The numbers that follow are not calculations or measurements: all are machine-learned estimates of what the specified method would give. Some random noise has been added.

Surrogate DFT (r2SCAN) | a single Nb interstitial at the SiGe(110) face beneath a layer of Nb3Rh (relaxed from COD 1538197) (remark: an idealized interface) | segregation energy (energy change on moving the dopant from inside the semiconductor to its most stable interface site) | about -2.8 eV
For the dopant segregation energy of a single N interstitial at the buried interface of YGe (CrB type)-covered Si(110) (remark: an idealized interface), surrogate DFT (r2SCAN) yields -2.7 eV.
What does surrogate DFT (r2SCAN) give for the dopant segregation energy (best interface site relative to the semiconductor interior, negative if the interface is preferred) of Ru at an interstitial site at the Pb (fcc)/Si(111) interface (remark: an idealized interface)? -1.1 eV.
Modelling the Fe interstitial in the interfacial region of CoSi2/SiGe(110) (remark: an idealized interface) with surrogate DFT (r2SCAN), one finds that the bulk-to-interface segregation energy is -3.21 eV.
Estimated minimum segregation energy (interface minus semiconductor interior, at the most favourable site) for the C interstitial at the interface that Si(110) forms with V (remark: an idealized interface) (surrogate DFT (r2SCAN)): -1.7 eV.
We report the surrogate DFT (r2SCAN) interface segregation energy for the Ti_i defect at the interface that Si(100) forms with Ta2Co (remark: an idealized interface) as about -1.76 eV.
